Surrogate-model predictions for materials that may not exist:

Q: What does ML-r2SCAN meta-GGA give for LaZnGa3 (I-4m2)?
A: The predicted band gap is 0.0 eV.

Q: What does ML-r²SCAN+rVV10 give for amorphous Sn$_{0.52}$Zn$_{0.19}$Al$_{0.18}$Ga$_{0.11}$O$_x$ (remark: a learned potential made the glass)?
A: The modulus of elasticity in tension is 129 GPa.

Task: estimate the ML-r2SCAN meta-GGA result for the (100) facet of ordered MgSn$_{0.5}$Si$_{0.5}$N$_2$ (I-4, #82).
Answer: surface formation energy 2.4 J/m^2

Task: estimate the ML-r²SCAN+rVV10 result for C$_{10}$H$_{11}$Cu$_3$O$_2$ (P-1, #2).
Answer: hole eff. mass 6 m0

Task: estimate the ML-r2SCAN meta-GGA result for amorphous Ga$_{0.4}$Sc$_{0.26}$Ta$_{0.2}$Al$_{0.14}$O$_x$ (remark: a learned potential made the glass).
Answer: formation energy per atom -2.9 eV atom⁻¹

Q: What does ML-r²SCAN+rVV10 give for CuLa$_6$Sb$_2$ (P-62m, #189)?
A: The shear modulus G is 23 GPa.

Task: estimate the ML-r2SCAN meta-GGA result for SrMgSn (P-62m).
Answer: plasma frequency 0.6 eV

Q: What does ML-r²SCAN+rVV10 with HSE06 band edges give for a Ta$_2$C(01-11) contact on Na$_3$As(0001) (remark: this method failed a lab check)?
A: The n-type Schottky barrier height is -0.4 eV.

Task: estimate the ML-r²SCAN+rVV10 result for Al2ZnGeS6 (Pnma, no. 62).
Answer: predicted band gap 2.5 eV

Q: What does ML-r²SCAN with hybrid band edges give for a 1L-MoTe$_2$ channel with an amorphous Ta$_{0.6}$Ti$_{0.4}$O$_{1.97}$N$_{0.22}$ dielectric (remark: a learned potential made the glass; this method failed a lab check)?
A: The conduction-band offset ΔE$_c$ (Ta$_{0.6}$Ti$_{0.4}$O$_{1.97}$N$_{0.22}$ relative to MoTe$_2$) is 0.1 eV.

Task: estimate the ML-r²SCAN+rVV10 result for Cr(110) deposited on LaPd$_3$(100) (remark: this method failed a lab check).
Answer: work of separation W$_{sep}$ 4.1 J/m^2

Q: What does ML-r²SCAN with HSE06 band edges give for the point defect F$_\text{S}$ in Sr$_2$P$_2$S$_6$ (P2$_1$/c, #14) (under the most favorable growth conditions for the defect) (remark: further charges may be stable)?
A: The midgap formation energy is 1.4 eV.

Task: estimate the ML-r2SCAN meta-GGA result for a Sc$_5$Sn$_3$/GaSb(100) Schottky contact.
Answer: interfacial energy γ -0.2 J/m^2

Q: What does ML-r²SCAN+rVV10 with HSE06 band edges give for cubic GaN(110) deposited on CoSb$_3$(110)?
A: The VBM of GaN relative to CoSb$_3$ is -1.9 eV.

Task: estimate the ML-HSE06 + spin-orbit coupling result for AlP/GaAs0.5P0.5 on GaAs(001) (remark: this method failed a lab check).
Answer: VBM of AlP relative to GaAs$_{0.5}$P$_{0.5}$ -0.8 eV

Q: What does ML-r²SCAN+rVV10 give for amorphous Mg62Zr28Ca10 oxynitride with 27% N (remark: a learned potential made the glass)?
A: The modulus of elasticity in tension is 121 GPa.